Machine-learning estimates, not calculations

baddeleyite-type hafnia, C–Fe complex (C_Hf–Fe_Hf) by ML-HSE06 hybrid DFT -> Eb (positive = bound) for C_Hf••• + Fe_Hf• -> (C_Hf-Fe_Hf)•••• -0.05 eV
diamond cubic Si (Fd-3m), interstitial vanadium (V, which isn't a vacancy) next to interstitial vanadium (V, which isn't a vacancy) by ML-HSE06 hybrid DFT -> Eb (positive = bound) for vanadium_i× + vanadium_i• -> (vanadium_i-vanadium_i)• 1.26 eV
α-quartz silicon dioxide, Nb–Sn complex (Nb_Si–Sn_Si) by ML-HSE06 hybrid DFT -> Eb (positive = bound) for Nb_Si× + Sn_Si× -> (Nb_Si-Sn_Si)× 0.23 eV
HfZrO4 (Pc), Ba on Hf's site next to Ta on Hf's site, an ordered alloy by surrogate HSE06 hybrid DFT -> Eb (positive = bound) for neutral pair from neutral constituents 3.45 eV
gallium(III) nitride (GaN), Ag–S complex (Ag_Ga–S_N) by ML-HSE06 hybrid DFT -> Eb (positive = bound) for Ag_Ga′ + S_N• -> (Ag_Ga-S_N)× 0.98 eV
m-zirconium dioxide, Ti on the Zr site adjacent to vanadium in an interstitial position by estimated HSE06 hybrid DFT -> Eb (positive = bound) for Ti_Zr× + vanadium_i••• -> (Ti_Zr-vanadium_i)••• 0.49 eV
β-gallium(III) oxide, N–Se complex (N_O–Se_O) by ML-HSE06 hybrid DFT -> Eb (positive = bound) for N_O• + Se_O•• -> (N_O-Se_O)••• 0.79 eV
4H-SiC (P63mc), Al on C's site next to Sc on C's site by ML-estimated HSE06 hybrid DFT -> Eb (positive = bound) for Al_C′ + Sc_C× -> (Al_C-Sc_C)′ 0.61 eV
cubic diamond (carbon), Sb–Cu complex (Sb_C–Cu_i) by estimated HSE06 hybrid DFT -> Eb (positive = bound) for neutral pair from neutral constituents 2.51 eV
zinc(II) selenide (ZnSe), Nb–Cl complex (Nb_Zn–Cl_i) by estimated HSE06 hybrid DFT -> Eb (positive = bound) for neutral pair from neutral constituents 1.98 eV
theta-aluminum oxide (C2/m), Lu–vacancy complex (Lu_Al–V_Al) by ML-estimated HSE06 hybrid DFT -> Eb (positive = bound) for Lu_Al• + V_Al• -> (Lu_Al-V_Al)•• 0.49 eV
zinc(II) oxide (ZnO), Be–Si complex (Be_Zn–Si_Zn) by surrogate HSE06 hybrid DFT -> Eb (positive = bound) for neutral pair from neutral constituents 0.03 eV